# Neural-network predictions for known or invented materials

We ran ML-r2SCAN+rVV10 with HSE06 band edges on orthorhombic Cu3AsS4(010) contacted by hexagonal Tl(10-10) (remark: this method failed a lab check) and found that its Schottky barrier height for electrons is 0.28 eV.
When Fm-3m TbAs(100) on I41/a HfGeO4(001) is calculated with ML-r2SCAN+rVV10 with HSE06 band edges (remark: this method failed a lab check; 4f levels left out), the Schottky barrier height for electrons is 1.53 eV.
When monoclinic GdNbO4(010) contacted by cubic TbAs(100) is calculated with ML-r2SCAN+rVV10 with HSE06 band edges (remark: this method failed a lab check; 4f levels left out), the Schottky barrier height for electrons is 0.67 eV.
We ran ML-r2SCAN+rVV10 with HSE06 band edges on P6322 Ni3N(0001) on Pnnm RuAs2(001) (remark: this method failed a lab check) and found that its Schottky barrier height for electrons is 0.54 eV.
When cubic KZnF3(110) contacted by cubic VH2(111) is calculated with ML-r2SCAN+rVV10 with HSE06 band edges (remark: this method failed a lab check), the Schottky barrier height for electrons is 1.87 eV.
When P-3m1 SiTe2(0001) on P63/mmc Li3P(0001) is calculated with ML-r2SCAN+rVV10 with HSE06 band edges (remark: this method failed a lab check), the Schottky barrier height for electrons is 0.97 eV.
When triclinic Ca2V2O7(001) contacted by orthorhombic TiSi(001) is calculated with ML-r2SCAN+rVV10 with HSE06 band edges (remark: this method failed a lab check), the Schottky barrier height for electrons is 0.58 eV.
We ran ML-r2SCAN+rVV10 with HSE06 band edges on cubic MgS(100) contacted by orthorhombic Pd7Se4(100) (remark: this method failed a lab check) and found that its Schottky barrier height for electrons is 1.91 eV.